Task: estimate the ML-r2SCAN result for tetragonal Au₅BaY₄ in #123.
Answer: formation enthalpy -0.87 eV atom⁻¹

Task: estimate the ML-r2SCAN result for a (100)-oriented surface of orthorhombic Si₄Zr₅ in #62.
Answer: work function φ 3.69 eV